A fitted model's guesses for real and hypothetical materials

Mn3Cr4CuNi6Se16 (No. 2); ML-HSE06; estimated band gap: 0.00 eV
Y4In2O (No. 64); ML-HSE06; estimated band gap: 0.00 eV